Surrogate-model predictions

| compound | method | remark | work of separation W$_{sep}$ [J m-2] |
|---|---|---|---|
| Pt$_{2}$Ge(10$\bar{1}$1) [P$\bar{6}$2m] with a CrB(010) [Cmcm] overlayer | ML-estimated r2SCAN+rVV10 | - | 3.91 |
| SrS(100) [Fm$\bar{3}$m] with a MnSb(10$\bar{1}$0) [P6$_{3}$/mmc] overlayer | ML-estimated r2SCAN+rVV10 | this method failed a lab check: work of separation | 0.37 |
| Fe(110) [Im$\bar{3}$m] with a LiGa(111) [Fd$\bar{3}$m] overlayer | ML-estimated r2SCAN+rVV10 | - | 2.35 |
| HfO$_{2}$(100) [P4$_{2}$/nmc] with a Pd(111) [Fm$\bar{3}$m] overlayer | ML-estimated r2SCAN+rVV10 | this method failed a lab check: work of separation | 1.5 |
| Fm-3m Pt(100) on I4/mmm TaNi2(001) | ML-estimated r2SCAN+rVV10 | - | 5.1 |
| Bi$_{2}$Se$_{3}$(0001) [R$\bar{3}$m] with a Ni$_{3}$P(110) [I$\bar{4}$] overlayer | ML-estimated r2SCAN+rVV10 | this method failed a lab check: work of separation | 0.86 |
| NaInSe$_{2}$(10$\bar{1}$4) [R$\bar{3}$m] with a Sb$_{2}$Se$_{3}$(101) [Pnma] overlayer | ML-estimated r2SCAN+rVV10 | - | 0.29 |
| CaSb$_{2}$O$_{6}$(11$\bar{2}$0) [P$\bar{3}$1m] with a W$_{2}$C(010) [Pbcn] overlayer | ML-estimated r2SCAN+rVV10 | this method failed a lab check: work of separation | 4.35 |